Values estimated by a neural network for real and hypothetical materials:

ML-HSE06 run on Sr2Ge3O8 in P63mc, #186 finished: estimated E_g = 4.14 eV
ML-HSE06 run on AgBiSnS3 in P21/m, #11 finished: estimated E_g = 1.46 eV
ML-HSE06 run on SrCl2 in P-62m, #189 finished: estimated E_g = 6.36 eV
ML-HSE06 run on Al2TiO5 in Pnna, #52 finished: estimated E_g = 4.73 eV
ML-HSE06 run on FrCdAuS2 in Cmme, #67 finished: estimated E_g = 2.99 eV
ML-HSE06 run on MnAl3P3Se in Pmm2 finished: estimated E_g = 2.12 eV
ML-HSE06 run on RbIr(SO4)2 in C2/m finished: estimated E_g = 3.81 eV
ML-DD-r²SCANH with spin-orbit coupling run on Rb8Sc2CdGe4O16 in Cm, #8 finished: estimated E_g = 6.47 eV
ML-HSE06 run on Ti3Ru2Pt in P4/mmm, #123 finished: estimated E_g = 0.00 eV
ML-HSE06 run on ScPaCl6 in C2/m, #12 finished: estimated E_g = 1.00 eV
ML-HSE06 run on Ca(OH)F in Pmn21, #31 finished: estimated E_g = 6.96 eV
ML-HSE06 run on TlMgVBr6 in C2, #5 finished: estimated E_g = 2.07 eV